tetragonal Zr5AgHg2 in P42/mcm
functional: ML-DFT (r2SCAN)
plasma frequency: 3.27 eV

tetragonal Co2ZrSb in I4/mmm
functional: ML-DFT (r2SCAN)
plasma frequency: 3.05 eV

Cr3CoSi3 in Cmcm
functional: ML-DFT (r2SCAN)
plasma frequency: 1.78 eV

monoclinic La4SiSbSe2 in P2/m
functional: ML-r2SCAN+rVV10
plasma frequency: 3.17 eV

monoclinic Ag3Sn2GeTe6 in C2/m
functional: ML-r2SCAN+rVV10
plasma frequency: 3.48 eV

Sm3FeSi3 in C2/m
functional: ML-DFT (r2SCAN)
plasma frequency: 1.36 eV

orthorhombic CoNi6As6 in Immm
functional: ML-DFT (r2SCAN)
plasma frequency: 3.81 eV

LuTi2Cu2IrF2 in P6/mmm
functional: ML-DFT (r2SCAN)
plasma frequency: 2.76 eV

orthorhombic La2Ta2VIr5 in Pnma
functional: ML-DFT (r2SCAN)
plasma frequency: 2.58 eV

orthorhombic Zr14Sc9GaPd23 in Cmcm
functional: ML-DFT (r2SCAN)
plasma frequency: 3.02 eV

monoclinic CoRh3Sb4 in Pm
functional: ML-DFT (r2SCAN)
plasma frequency: 2.89 eV

rhombohedral Ca3LaRh8 in R3m
functional: ML-DFT (r2SCAN)
plasma frequency: 4.20 eV

orthorhombic Hf3V in Cmcm
functional: ML-DFT (r2SCAN)
plasma frequency: 2.37 eV

orthorhombic CaPtGe in Pnma
functional: ML-DFT (r2SCAN)
plasma frequency: 4.07 eV

monoclinic SrLa8Co2 in C2/m
functional: ML-DFT (r2SCAN)
plasma frequency: 1.91 eV

tetragonal Y4RhHf3 in P4/mmm
functional: ML-DFT (r2SCAN)
plasma frequency: 3.12 eV

monoclinic Hf5Sb3Pd3Pt3 in C2/m
functional: ML-DFT (r2SCAN)
plasma frequency: 2.33 eV

Y15Hf7CoGe3P14 in I4/mmm
functional: ML-DFT (r2SCAN)
plasma frequency: 2.47 eV

hexagonal Sc10Al9Zn4Ir3 in P63mc
functional: ML-DFT (r2SCAN)
plasma frequency: 1.67 eV

orthorhombic V2Rh3Pd in Cmmm
functional: ML-DFT (r2SCAN)
plasma frequency: 3.81 eV

Ba2In7Sb5 in I422
functional: ML-r2SCAN+rVV10
plasma frequency: 1.51 eV

CoSnRu5Pt8 in Pc
functional: ML-DFT (r2SCAN)
plasma frequency: 3.07 eV

monoclinic Y5CuIn4 in Cc
functional: ML-DFT (r2SCAN)
plasma frequency: 2.55 eV

tetragonal Cu4Tl3B in P4/mmm
functional: ML-DFT (r2SCAN)
plasma frequency: 5.67 eV